# Neural-network predictions for possibly hypothetical materials (not simulated directly)

ML-r²SCAN+rVV10 gives a Zn (0001) coating on B-terminated MgB₂ (0001) (remark: this method failed a lab check) an ideal work of separation (W_sep) of 2.26 J/m2.
ML-r²SCAN+rVV10 gives an Ag (001) coating on MoB₂ (01−12) (remark: this method failed a lab check) an ideal work of separation (W_sep) of 2.44 J/m2.
ML-r²SCAN+rVV10 gives a Na (110) coating on Ta₂O₅ (100) (remark: this method failed a lab check) an ideal work of separation (W_sep) of 0.94 J/m2.
ML-r²SCAN+rVV10 gives a Rh (111) coating on MoO₂ (−101) (remark: this method failed a lab check) an ideal work of separation (W_sep) of 1.85 J/m2.
ML-r²SCAN+rVV10 gives a Pd (111) coating on CaO (001) (remark: this method failed a lab check) an ideal work of separation (W_sep) of 1.13 J/m2.
ML-r²SCAN+rVV10 gives a Mg (0001) coating on LaPO₄ (010) (remark: this method failed a lab check) an ideal work of separation (W_sep) of 0.48 J/m2.
ML-r²SCAN+rVV10 gives Ca(111) on YVO4(100) (zircon structure) (remark: this method failed a lab check) an ideal work of separation (W_sep) of 1.49 J/m2.
ML-r²SCAN+rVV10 gives W(110) on V-ended VB2(0001) (aluminium diboride structure) (remark: this method failed a lab check) an ideal work of separation (W_sep) of 6.18 J/m2.
ML-r²SCAN+rVV10 gives a CuPd (110) coating on tetragonal zirconia-type HfO₂ (101) (remark: this method failed a lab check) an ideal work of separation (W_sep) of 1.25 J/m2.
ML-r²SCAN+rVV10 predicts that a Ru (0001) coating on Ta-terminated Ta₂N (10−11) (remark: this method failed a lab check) has an ideal work of separation (W_sep) of 5.32 J/m2.
ML-r²SCAN+rVV10 gives a Cu₃Au (111) coating on BaWO₄ (101) (remark: this method failed a lab check) an ideal work of separation (W_sep) of 0.49 J/m2.
ML-r²SCAN+rVV10 gives a CuPd (110) coating on MgO (001) (remark: this method failed a lab check) an ideal work of separation (W_sep) of 1.00 J/m2.
ML-r²SCAN+rVV10 predicts that a Zn (0001) coating on PbWO₄ (101) (remark: this method failed a lab check) has an ideal work of separation (W_sep) of 0.45 J/m2.
ML-r²SCAN+rVV10 predicts that a Ni (111) coating on C54-type TiSi₂ (111) (remark: this method failed a lab check) has an ideal work of separation (W_sep) of 3.93 J/m2.
ML-r²SCAN+rVV10 predicts that a Bi (0001) coating on RuO₂ (100) (remark: this method failed a lab check) has an ideal work of separation (W_sep) of 0.78 J/m2.
ML-r²SCAN+rVV10 predicts that Ga(010) on NaTaO3(120) (orthorhombic perovskite structure) (remark: this method failed a lab check) has an ideal work of separation (W_sep) of 0.71 J/m2.
ML-r²SCAN+rVV10 predicts that Pd(111) on Y2Si2O7(110) (thortveitite structure) (remark: this method failed a lab check) has an ideal work of separation (W_sep) of 1.10 J/m2.
ML-r²SCAN+rVV10 predicts that a Co (0001) coating on TiSi (110) (remark: this method failed a lab check) has an ideal work of separation (W_sep) of 3.54 J/m2.
ML-r²SCAN+rVV10 gives an Al (001) coating on CeO₂ (111) (remark: this method failed a lab check) an ideal work of separation (W_sep) of 1.83 J/m2.
ML-r²SCAN+rVV10 predicts that a Ba (110) coating on Pt₂Si (101) (remark: this method failed a lab check) has an ideal work of separation (W_sep) of 2.38 J/m2.
ML-r²SCAN+rVV10 gives a Ga (010) coating on Ti-terminated Ti₂AlN (0001) (remark: this method failed a lab check) an ideal work of separation (W_sep) of 3.78 J/m2.
ML-r²SCAN+rVV10 predicts that a Sc (0001) coating on rutile-type TiO₂ (101) (remark: this method failed a lab check) has an ideal work of separation (W_sep) of 3.60 J/m2.
ML-r²SCAN+rVV10 predicts that a CuPd (110) coating on HfSi₂ (111) (remark: this method failed a lab check) has an ideal work of separation (W_sep) of 3.46 J/m2.
ML-r²SCAN+rVV10 predicts that a CuPd (110) coating on MgGa₂O₄ (001) (remark: this method failed a lab check) has an ideal work of separation (W_sep) of 1.06 J/m2.
ML-r²SCAN+rVV10 predicts that a Tl (0001) coating on IrO₂ (100) (remark: this method failed a lab check) has an ideal work of separation (W_sep) of 1.88 J/m2.
ML-r²SCAN+rVV10 predicts that a Pd (001) coating on ZnTiO₃ (0001) (remark: this method failed a lab check) has an ideal work of separation (W_sep) of 1.31 J/m2.
ML-r²SCAN+rVV10 predicts that a V (110) coating on MoC (10−11) (remark: this method failed a lab check) has an ideal work of separation (W_sep) of 4.90 J/m2.
ML-r²SCAN+rVV10 predicts that Sc(0001) on KTaO3(110) (cubic perovskite structure) (remark: this method failed a lab check) has an ideal work of separation (W_sep) of 2.49 J/m2.
ML-r²SCAN+rVV10 gives TiN(001) on Ti-ended Ti2AlC(0001) (211 MAX structure) (remark: this method failed a lab check) an ideal work of separation (W_sep) of 2.97 J/m2.
ML-r²SCAN+rVV10 predicts that a Re (0001) coating on layered boron nitride-type BN (0001) (remark: this method failed a lab check) has an ideal work of separation (W_sep) of 0.62 J/m2.
ML-r²SCAN+rVV10 predicts that Co(0001) on ZrSi(210) (FeB structure) (remark: this method failed a lab check) has an ideal work of separation (W_sep) of 3.51 J/m2.
ML-r²SCAN+rVV10 predicts that an Ir (111) coating on NbC (110) (remark: this method failed a lab check) has an ideal work of separation (W_sep) of 4.90 J/m2.